## FeB2Se4 (space group P-42m)
ML-r2SCAN and PBEsol+U results
highest polar longitudinal optical phonon frequency: 648 cm-1

## Sc4BiH7C2O10 (space group C2/m)
ML-r2SCAN+rVV10 and r2SCAN results
highest polar longitudinal optical phonon frequency: 3758 cm-1

## thortveitite-type cadmium pyrovanadate
ML-r2SCAN+rVV10 and r2SCAN results
highest polar longitudinal optical phonon frequency: 1006 cm-1

## SrBr2 (space group P-3m1)
ML-r2SCAN+rVV10 and r2SCAN results
highest polar longitudinal optical phonon frequency: 192 cm-1

## La3NdS6 (space group P21/m, No. 11)
ML-DFT-r2SCAN results
highest polar longitudinal optical phonon frequency: 330 cm-1

## GeSe (germanium(II) selenide) (space group Cmc21, No. 36)
ML-r2SCAN+rVV10 and r2SCAN results
highest polar longitudinal optical phonon frequency: 259 cm-1

## C10H12Bi2O14 (space group P-1, No. 2)
ML-r2SCAN and r2SCAN+rVV10 results
highest polar longitudinal optical phonon frequency: 3387 cm-1

## ordered Ga0.5Al0.5F3 (space group R-3, No. 148)
ML-r2SCAN+U and HSE06 results
highest polar longitudinal optical phonon frequency: 754 cm-1

## P2Te3O11 (space group P-1, No. 2)
ML-r2SCAN+rVV10 and r2SCAN results
highest polar longitudinal optical phonon frequency: 1197 cm-1

## AsOF3 (arsenic oxide trifluoride) (space group P21/c, No. 14)
ML-r2SCAN+rVV10 and r2SCAN results
highest polar longitudinal optical phonon frequency: 970 cm-1

## Cd2B2O5 (cadmium pyroborate) (space group P-1, No. 2)
ML-DFT-r2SCAN results
highest polar longitudinal optical phonon frequency: 1521 cm-1

## Cu2WTe4 (space group I-42m)
ML-r2SCAN+rVV10 and r2SCAN results
highest polar longitudinal optical phonon frequency: 242 cm-1

## Li14Ni7Ge2O8F18 (space group P21)
ML-r2SCAN+rVV10 and r2SCAN results
highest polar longitudinal optical phonon frequency: 753 cm-1

## Y2BiF11 (space group Ibam)
ML-r2SCAN+rVV10 and r2SCAN results
highest polar longitudinal optical phonon frequency: 623 cm-1

## Ba6TeSe2S3 (space group C2/m, No. 12)
ML-r2SCAN and r2SCAN+rVV10 results
highest polar longitudinal optical phonon frequency: 231 cm-1

## Al4CdAs4S (space group R3m, No. 160)
ML-DFT-r2SCAN results
highest polar longitudinal optical phonon frequency: 437 cm-1

## HgAl4As4Se (space group R3m)
ML-DFT-r2SCAN results
highest polar longitudinal optical phonon frequency: 405 cm-1

## AlInSr2O5 (space group Cmc21, No. 36)
ML-DFT-r2SCAN results
highest polar longitudinal optical phonon frequency: 788 cm-1

## Ba2Mg5Co4P4O24 (space group C2/m)
ML-r2SCAN+U and HSE06 results
highest polar longitudinal optical phonon frequency: 1142 cm-1

## Nb3YO9 (space group C2/c, No. 15)
ML-DFT-r2SCAN results
highest polar longitudinal optical phonon frequency: 924 cm-1

## ordered In0.5Al0.5F2 (space group P4/mbm, No. 127)
ML-r2SCAN+rVV10 and r2SCAN results
highest polar longitudinal optical phonon frequency: 713 cm-1

## Sn12Mg3CaTe4Se12 (space group I4/mcm, No. 140)
ML-r2SCAN and r2SCAN+rVV10 results
highest polar longitudinal optical phonon frequency: 265 cm-1

## SmScSe3 (space group Cmc21, No. 36)
ML-r2SCAN and r2SCAN+rVV10 results
highest polar longitudinal optical phonon frequency: 302 cm-1

## NpRbSbO6 (space group Imma, No. 74)
ML-r2SCAN and HSE06 results
highest polar longitudinal optical phonon frequency: 837 cm-1

## BaGa2AgBiTe4Se (space group P-1)
ML-r2SCAN+rVV10 and r2SCAN results
highest polar longitudinal optical phonon frequency: 245 cm-1

## TiSe2O6 (space group P21/c, No. 14)
ML-DFT-r2SCAN results
highest polar longitudinal optical phonon frequency: 900 cm-1

## TlTaOI4 (space group C2)
ML-r2SCAN and r2SCAN+rVV10 results
highest polar longitudinal optical phonon frequency: 685 cm-1

## WV10Zr6Rb2O41 (space group P21/m, No. 11)
ML-DFT-r2SCAN results
highest polar longitudinal optical phonon frequency: 1051 cm-1

## Al2Mg2O5 (space group Pnma, No. 62)
ML-r2SCAN+U and HSE06 results
highest polar longitudinal optical phonon frequency: 904 cm-1

## Ba4CaSi2SnBi2 (space group Cmc21, No. 36)
ML-r2SCAN and r2SCAN+rVV10 results
highest polar longitudinal optical phonon frequency: 328 cm-1

## Bi6Ti7CaO24 (space group C2, No. 5)
ML-DFT-r2SCAN results
highest polar longitudinal optical phonon frequency: 852 cm-1

## BBiV2O8 (space group I-4m2)
ML-DFT-r2SCAN results
highest polar longitudinal optical phonon frequency: 1085 cm-1